At the ML-DFT (PBEsol) level, Fe4 P3 (311) (C2/m) shows a work function of 4.9 eV.